Neural-network predictions for materials that may not exist (not simulated directly):

Sc2VO4(PO4) in No. 119, neutral Va(Sc), Sc-rich regime by ML-r2SCAN meta-GGA -> unrelaxed E_form 17 eV
Pd2AlSi6 in C222 by ML-r2SCAN meta-GGA -> B/G 2.2
CaMgCo4O8 in R-3 by ML-r²SCAN shifted to the HSE06 gap -> 589 nm refractive index 2.3
MoVN in P4/nmm by ML-r2SCAN meta-GGA -> net magnetic moment μ 0.00 Bohr magnetons per atom
Ni3Ir4Ag in Pmma by ML-r2SCAN meta-GGA -> interband ε_2 at 2 eV 30
BeNdFeO<sub>4</sub> in P2<sub>1</sub>2<sub>1</sub>2<sub>1</sub>, orthorhombic, iron antisite on the neodymium site, in the growth that favours it most by ML-r²SCAN with HSE06 band edges (remark: further charges may be stable) -> ΔE_f(q = -1) with the Fermi energy at the VBM 4.3 eV
Dy2YBi3 in Immm by ML-r²SCAN+rVV10 -> transverse elastic wave velocity v_t 2.0 km/s
MnFe2(PO4)2 in No. 14 by ML-HSE06 hybrid DFT -> refr. index 1.7